Machine-learning estimates, not calculations

wurtzite AlN (P63mc), interstitial C next to interstitial Cl | surrogate HSE06 hybrid DFT (remark: shallow levels aren't counted) | transition level above valence band (+3/+2) 0.99 eV
GaAs (F-43m), Ta migration by the interstitial mechanism, zinc-blende, charge +4 | ML-r2SCAN meta-GGA | migration barrier 1.96 eV